Learned estimates of DFT results (not calculations).

crystal & space group & functional & result \\
\hline
RhPtZnGa & Pmmm & ML-r2SCAN & product of resistivity and mean free path 16.0 ×10⁻¹⁶ Ω m² \\
Er4CTe2S & P2/m & ML-r2SCAN & total DOS at the Fermi energy calculated with SOC 0.292 per eV per atom \\
Co2TiZr3 & P4/mmm & ML-r2SCAN & plasmonic FOM (−Re ε/Im ε) at 633 nm 0.07 \\
Mg4Te3Se & Pmn21 & ML-r²SCAN+rVV10 & phonon free energy at 298 K -31 meV/atom \\